Surrogate-model predictions for real and hypothetical materials:

Y2TiO5 [Pnma], Al on Ti's site, in the growth that favours it most / ML-r2SCAN with HSE06 band edges (remark: further charges may be stable) / formation energy for E_F in the middle of the band gap: 0.04 eV
Fr3Sc3As2WS8 [P-3, #147], substitutional phosphorus impurity at the arsenic site (PAs), under the most favorable growth conditions for the defect / ML-r2SCAN+rVV10 with HSE06 band edges (remark: further charges may be stable) / formation energy for E_F in the middle of the band gap: 0.24 eV
Ag2CdSiSe3S [Cm, #8], substitutional phosphorus impurity at the silicon site (PSi) / an ML model of the study of a defect (r2SCAN+rVV10, against HSE06's band edges) (remark: further charges may be stable) / defect formation enthalpy at mid-gap E_F under the growth conditions most favourable to the defect: 0.96 eV
Zn3Te2S [Cmc21], S vacancy, in the growth that favours it most / ML-r2SCAN+rVV10 with HSE06 band edges (remark: further charges may be stable) / formation energy for E_F in the middle of the band gap: 1.82 eV
Ga3AlP4 [I-42m, #121], substitutional silver impurity at the aluminum site (AgAl) / an ML model of the study of a defect (r2SCAN, against HSE06's band edges) (remark: further charges may be stable) / defect formation enthalpy at mid-gap E_F under the growth conditions most favourable to the defect: 1.59 eV
1:2 ordered perovskite barium magnesium tantalate, substitutional nickel impurity at the tantalum site (NiTa), under the most favorable growth conditions for the defect / ML-r2SCAN with HSE06 band edges (remark: further charges may be stable) / formation energy for E_F in the middle of the band gap: 0.01 eV
ZnF2 [P42/mnm], interstitial H, in the growth that favours it most / ML-r2SCAN with HSE06 band edges (remark: further charges may be stable) / formation energy for E_F in the middle of the band gap: 0.62 eV
InAl3N4 [Pm], N vacancy, in the growth that favours it most / ML-r2SCAN with HSE06 band edges (remark: further charges may be stable) / formation energy for E_F in the middle of the band gap: 2.37 eV